glassy Ga₂O₃-P₂O₅-K₂O (molar ratio 62:26:12) / ML-r2SCAN meta-GGA (remark: a learned potential made the glass) / static dielectric constant 7.7
amorphous Si56Ir44 oxide / ML-r2SCAN meta-GGA (remark: a learned potential made the glass) / static dielectric constant 6.86
glassy Nb₂O₅-Bi₂O₃ (molar ratio 50:50) / ML-r2SCAN meta-GGA (remark: a learned potential made the glass) / static dielectric constant 28.9
glassy SiO₂-B₂O₃-Al₂O₃ (molar ratio 58.2:22.7:19.1) / ML-r2SCAN meta-GGA (remark: a learned potential made the glass) / static dielectric constant 4.42
amorphous Ge35As23S42 / ML-r2SCAN meta-GGA (remark: a learned potential made the glass) / static dielectric constant 13.1
amorphous Sc68Mg32 oxynitride with 50% N / ML-r2SCAN meta-GGA (remark: a learned potential made the glass) / static dielectric constant 20.2
amorphous Si9Se82Te9 / ML-r2SCAN meta-GGA (remark: a learned potential made the glass) / static dielectric constant 9.4
glassy Hf₀.₆₁Y₀.₂₈W₀.₁₁O₁.₆₁N₀.₂₄ / ML-r2SCAN meta-GGA (remark: a learned potential made the glass) / static dielectric constant 19.9